Properties predicted by machine learning for possibly hypothetical materials (not simulated directly)

Within ML-r2SCAN with HSE06 band edges, interstitial hydrogen in monoclinic As2O9Zn4 in No. 14 (remark: further charges may be stable) is found to have a charge-state transition level (+1/0) referenced to the VBM of 3.70 eV.

Within ML-r2SCAN with HSE06 band edges, a fluorine vacancy in orthorhombic strontium magnesium fluoride in No. 36 (remark: further charges may be stable) is found to have a charge-state transition level (+1/0) referenced to the VBM of 7.67 eV.

Interstitial Cu in TiO2 in Pbcn was studied in ML-r2SCAN with HSE06 band edges (remark: further charges may be stable), where its charge-state transition level (+1/0) referenced to the VBM equals 3.76 eV.

Scandium on the barium site in orthorhombic AgBaScSe3 in No. 63 was studied in ML-hybrid DFT (HSE06) (remark: further charges may be stable), where its charge-state transition level (+1/0) referenced to the VBM equals 1.51 eV.

Within ML-hybrid DFT (HSE06), a nitrogen-on-oxygen substitution in monoclinic palladium selenite in No. 12 (remark: further charges may be stable) is found to have a charge-state transition level (+1/0) referenced to the VBM of 0.04 eV.

Within ML-hybrid DFT (HSE06), Se vacancy in FeGeSe in P213 (remark: further charges may be stable) is found to have a charge-state transition level (+1/0) referenced to the VBM of 0.58 eV.

A fluorine-on-selenium substitution in cubic GeSc2Se4 in No. 227 was studied in ML-r2SCAN+rVV10 with HSE06 band edges (remark: further charges may be stable), where its charge-state transition level (+1/0) referenced to the VBM equals 1.16 eV.

An arsenic vacancy in hexagonal AlAs3B2Ba9Se9 in No. 194 was studied in ML-hybrid DFT (HSE06) (remark: further charges may be stable), where its charge-state transition level (+1/0) referenced to the VBM equals 1.82 eV.

An iodine-on-sulfur substitution in triclinic niobium trisulfide in No. 2 was studied in ML-hybrid DFT (HSE06) (remark: further charges may be stable), where its charge-state transition level (+1/0) referenced to the VBM equals 0.52 eV.

A lead-on-bismuth substitution in trigonal Bi2Mg2Sr in No. 164 was studied in ML-hybrid DFT (HSE06) (remark: further charges may be stable), where its charge-state transition level (+1/0) referenced to the VBM equals 0.01 eV.

Within ML-hybrid DFT (HSE06), a lanthanum-on-mercury substitution in orthorhombic Hg2O4Ti in No. 70 (remark: further charges may be stable) is found to have a charge-state transition level (+1/0) referenced to the VBM of 2.72 eV.

Within ML-r2SCAN with HSE06 band edges, interstitial K in K4CdO3 in Cc (remark: further charges may be stable) is found to have a charge-state transition level (+1/0) referenced to the VBM of 2.54 eV.

A germanium self-interstitial in half-Heusler AlGeLi was studied in ML-r2SCAN with HSE06 band edges (remark: further charges may be stable), where its charge-state transition level (+1/0) referenced to the VBM equals 0.34 eV.

S on O's site in GeO2 in P42/mnm was studied in ML-hybrid DFT (HSE06) (remark: further charges may be stable), where its charge-state transition level (+1/0) referenced to the VBM equals 1.22 eV.

An iron-on-magnesium substitution in cubic magnesium oxide in No. 225 was studied in ML-hybrid DFT (HSE06) (remark: further charges may be stable), where its charge-state transition level (+1/0) referenced to the VBM equals 3.08 eV.

Within ML-r2SCAN with HSE06 band edges, a niobium-on-tantalum substitution in tetragonal O9Sr4Ta2 in No. 140 (remark: further charges may be stable) is found to have a charge-state transition level (+1/0) referenced to the VBM of 0.99 eV.